Machine-learning estimates, not calculations

Calculations on Pd migration by the interstitial mechanism in ZnO (P63mc) (wurtzite, charge +3) with estimated DFT-r2SCAN yield a migration barrier of 0.94 eV.

With ML-DFT-HSE06, we obtain for interstitial tin (Sn(i)) diffusion in CdTe (cadmium telluride) (F-43m, #216) (zinc-blende, +4 charge state) a migration barrier of 1.32 eV.

Calculations on interstitial indium (In(i)) diffusion in LiTaO3 (lithium tantalum oxide) (R3c, #161) (rhombohedral, +1 charge state) with estimated DFT-r2SCAN yield a migration barrier of 1.21 eV.

Calculations on interstitial antimony (Sb(i)) diffusion in SnO (tin oxide) (P4/nmm, #129) (tetragonal, +1 charge state) with estimated DFT-r2SCAN yield a migration barrier of 0.74 eV.

With ML-predicted DFT-r2SCAN, we obtain for diffusion of nitrogen-site tungsten via nitrogen vacancies in TaN (tantalum nitride) (P-6m2, #187) (WC-type) a migration barrier of 4.84 eV.

Calculations on Se migration by the vacancy mechanism in Y3Al5O12 (Ia-3d) (garnet, on O's site, paired with a vacancy of O, charge 0) with surrogate DFT-HSE06 yield a migration barrier of 3.81 eV.

With ML-DFT-r2SCAN, we obtain for interstitial platinum (Pt(i)) diffusion in Si (Fd-3m, #227) (diamond-cubic, +2 charge state) a migration barrier of 0.77 eV.

With surrogate DFT-r2SCAN, we obtain for As migration by the vacancy mechanism in SiC (F-43m) (3C, on C's site, paired with a vacancy of C, charge -1) a migration barrier of 4.46 eV.

Calculations on interstitial sulfur (S(i)) diffusion in GaP (gallium phosphide) (F-43m, #216) (zinc-blende, -2 charge state) with ML-predicted DFT-r2SCAN yield a migration barrier of 1.14 eV.

Calculations on interstitial carbon (C(i)) diffusion in HfSiO4 (I41/amd, #141) (zircon-type, neutral) with ML-estimated DFT-HSE06 yield a migration barrier of 1.74 eV.

With estimated DFT-r2SCAN, we obtain for interstitial palladium (Pd(i)) diffusion in ZrO2 (zirconium oxide) (P21/c, #14) (monoclinic, +1 charge state) a migration barrier of 2.77 eV.

Calculations on interstitial yttrium (Y(i)) diffusion in C (Fd-3m, #227) (diamond-cubic, +1 charge state) with ML-estimated DFT-r2SCAN yield a migration barrier of 2.66 eV.

With estimated DFT-HSE06, we obtain for As migration by the interstitial mechanism in Al2O3 (R-3c) (corundum, charge +1) a migration barrier of 2.17 eV.

With ML-DFT-r2SCAN, we obtain for interstitial vanadium diffusion in TiO2 (titanium oxide) (P42/mnm, #136) (rutile, +2 charge state) a migration barrier of 1.35 eV.

With ML-DFT-r2SCAN, we obtain for diffusion of oxygen-site sulfur via oxygen vacancies in Y2O3 (yttrium oxide) (Ia-3, #206) (bixbyite, +2 charge state) a migration barrier of 1.63 eV.

With ML-estimated DFT-r2SCAN, we obtain for interstitial niobium (Nb(i)) diffusion in InGaZnO4 (indium gallium zinc oxide) (P2/m, #10) (ordered crystalline, +3 charge state) a migration barrier of 1.51 eV.